These calculated values have been blurred a little, so none is exact.

Note on the Sn–Sn complex (Sn(C)–Sn(C)) in C (carbon) (Fd-3m, #227) (remark: Sn_C–Sn_C(-2) may not be converged): metastable E(2-/-) - E_VBM with approximate r2SCAN is 3.72 eV.
Here the metastable E(+/2+) - E_VBM for La on Hf's site next to Si on Hf's site in monoclinic HfO2 (P21/c) (remark: the host may rearrange around La_Hf–Si_Hf(+2)) is given by approximate PBE0 as 0.95 eV.
The approximate r2SCAN data give the metastable E(2-/-) - E_VBM for substitutional B on the Be site in wurtzite beryllium oxide (P6_3mc, #186) as about 7.91 eV.
Our approximate HSE06 estimate of the metastable E(2-/-) - E_VBM for the H–N complex (H(i)–N(O)) in cubic yttrium oxide is about 3.49 eV.
The approximate HSE06 data give the metastable E(4-/3-) - E_VBM for the Sr–Mg complex (Sr(Hf)–Mg(Hf)) in ferroelectric orthorhombic hafnium oxide as 2.13 eV.
